- CuZr2GaSe4 [I-42m], (110) face: ML-DFT (r2SCAN) surface energy 0.3 J/m²